# Values estimated by a neural network (not first-principles results)

With ML-HSE06, we obtain for interstitial Ir in PdO2 (P42/mmc) (remark: further charges may be stable) a transition level ε(1+/0) measured from the VBM of 1.25 eV.

With ML-r²SCAN, we obtain for the neutral V(B) defect in TcCo2B (Cmcm) (B-rich) a defect formation energy of 1.60 eV.

With ML-r²SCAN, we obtain for the amorphous HfSiO4–crystalline W3Ir interface (remark: a learned potential made the glass; this method failed a lab check) an effective workfunction Φ_eff of 4.60 eV.

Calculations on Ga on Be's site in Be2Ge2As3P (C2) (in the growth that favours it most) with ML-r2SCAN with HSE06 band edges (remark: further charges may be stable) yield a defect formation enthalpy with the Fermi energy at midgap of 0.49 eV.

Calculations on ε-TaN-structured TaN(10−11) covered by Ca(001) with ML-r2SCAN+rVV10 (remark: this method failed a lab check) yield a work of separation W_sep of 2.16 J/m^2.

With ML-r²SCAN, we obtain for the tetragonal SrNbO3(1 0 0) surface a WF of 2.73 eV.

Calculations on K2TiTe3 (C2/m) with ML-r2SCAN and r2SCAN+rVV10 yield an εs of 18.6.

Calculations on the Cd(S) defect in Ca2P2S6 (P21/c) (in the growth that favours it most) with ML-r2SCAN with HSE06 band edges (remark: further charges may be stable) yield a defect formation enthalpy with the Fermi energy at midgap of 2.56 eV.

Calculations on K2Zr2Ni7Ge5O22 (P-1) with ML-r2SCAN+U yield a modulus of elasticity in shear of 45.2 GPa.

With ML-r²SCAN, we obtain for the amorphous ZrO2–Hf3Os interface (remark: a learned potential made the glass) an unrelaxed work of adhesion of 4.15 J/m^2.

Calculations on the (001) surface of Sr2LaInSe5 (C2/m) (from the bulk band edges) with ML-r2SCAN+rVV10 yield an ionization energy of 5.54 eV.

With ML-r²SCAN, we obtain for YSc2ZnSiRh3 (I4/mcm) an estimated bandgap of 0.00 eV.

With ML-r²SCAN, we obtain for the CaInGaSn(1 0 3) surface (Pmmm) a surface energy per unit area of 0.54 J/m^2.

Calculations on the Ba5Hf2N6(1 0 0) surface (P-1) (from the bulk band edges) with ML-HSE06 yield an ionization energy of 2.12 eV.

Calculations on the TiTaFe4(1 1 1) surface (F-43m) with ML-r²SCAN yield a surface energy per unit area of 2.79 J/m^2.

Calculations on a film of amorphous Dy0.7Al0.3O1.5 on single-layer WS2 with ML-r2SCAN with hybrid band edges (remark: a learned potential made the glass; this method failed a lab check; 4f levels left out) yield an electron tunneling barrier of 2.96 eV.